# Machine-learning estimates for known or invented materials

[ML-r2SCAN+rVV10] KHf(C2O4)F (P21/c): effective hole mass for density of states calculations = 8.2 m0
[ML-r²SCAN] LaYSc2Pt2O10 (C2/c): electron DOS effective mass = 3.1 m0